{"formula": "Co(0001) contact to α-In2Se3 monolayer (tetrahedral In down)", "xc": "ML-r2SCAN+rVV10", "unrelaxed work of separation [J/m²]": 2.00}
{"formula": "SrZrxHf1−xO3 (x = 0.75)/CaTiO3 heterostructure grown on KTa0.25Sb0.75O3(001)", "xc": "an ML model of a dielectric-dependent hybrid + SOC", "remark": "this method failed a lab check", "hole barrier from the first layer into the second [eV]": -0.55}
{"formula": "tetragonal RbAlSe2", "sg": "I-42d, #122", "case": "(110) face", "xc": "ML-r2SCAN+rVV10", "ionization potential [eV]": 5.16}
{"formula": "In0.1875Ga0.8125As0.25Sb0.75/InxGa1−xSb (x = 0.5) heterostructure grown on GaSb(001)", "xc": "ML-HSE06 + SOC", "remark": "this method failed a lab check", "electron barrier from the first layer into the second [eV]": 0.23}
{"formula": "Ni2Tc2N3", "sg": "C2/m", "xc": "ML-r²SCAN", "formation energy [eV/atom]": -0.03}
{"formula": "Sr3ZnFe5O10", "sg": "P4/mmm", "xc": "ML-GW (G₀W₀@HSE06)", "predicted band gap [eV]": 1.47}
{"formula": "tetragonal ordered PbHf0.5Ti0.5O3", "sg": "I4mm, #107", "case": "Pb diffusion via vacancies, ion charge: 2, path: the easiest", "xc": "ML-r2SCAN on a learned potential's paths", "migration barrier [eV]": 2.77}
{"formula": "a-Mo–Zn–N (66 at.% Mo, 13 at.% Zn and 21 at.% N)", "xc": "ML-r²SCAN", "remark": "a learned potential made the glass", "formation energy [eV/atom]": 0.02}
{"formula": "Pb(OH)Br", "sg": "C2/m", "case": "Br vacancy", "xc": "ML-r2SCAN+rVV10 with HSE06 band edges", "remark": "further charges may be stable", "transition level above valence band (+1/0) [eV]": 2.97}
{"formula": "cubic YPd3(100) grown on trigonal Si3N4(10-10)", "xc": "ML-r2SCAN+rVV10", "remark": "this method failed a lab check", "work of separation [J/m²]": 2.83}
{"formula": "a-B0.42Si0.4Ca0.14La0.04Ox", "xc": "ML-r2SCAN with HSE06's shift", "remark": "a learned potential made the glass; this method failed a lab check", "predicted Tauc gap [eV]": 6.88}
{"formula": "amorphous SiO2/HfO2 with a dipole layer of Cs oxide (3.6×10¹⁴ cations/cm²)", "xc": "ML-r²SCAN", "remark": "a learned potential made the glass; this method failed a lab check; the HfO2 is largely crystalline", "threshold shift [V]": -2.185}
{"formula": "amorphous Co42Fe22P36", "xc": "ML-r²SCAN", "remark": "a learned potential made the glass", "formation energy [eV/atom]": -0.25}
{"formula": "Fe5Co24", "sg": "Aem2", "xc": "ML-r²SCAN", "plasma frequency [eV]": 6.07}
{"formula": "Pb(001)/orthorhombic perovskite-structured LaScO3(010)", "xc": "ML-r2SCAN+rVV10 with HSE06 band edges", "electron barrier [eV]": 2.67}
{"formula": "triclinic CaZrGeO5", "sg": "P-1, #2", "case": "Nb atom occupying a Zr lattice site", "xc": "ML-r2SCAN with HSE06 band edges", "remark": "further charges may be stable", "transition level above valence band (+1/0) [eV]": 3.95}